# Machine-learning estimates for materials that may not exist (not first-principles results)

With ML-r²SCAN+rVV10 with HSE06 band edges, we obtain for the NbSe2(0001)/NaCl(100) interface, fit 2 (remark: this method failed a lab check) a Schottky barrier to the conduction band of 4.7 eV.
With ML-r²SCAN+rVV10 with HSE06 band edges, we obtain for the AlB2-type YSi2(10-10)/GaAs(110) interface (remark: this method failed a lab check) a Schottky barrier to the conduction band of 0.7 eV.
Calculations on Cu(111) on a SrO(110) substrate with ML-r²SCAN+rVV10 with HSE06 band edges yield a Schottky barrier to the conduction band of 1.9 eV.
With an ML model of the study of adsorption in HSE06+D4 (starting from r²SCAN's structures), we obtain for In2SiTe(110) (I-42d) a HSE06+D4 adsorption energy of hydrogen of -0.2 eV.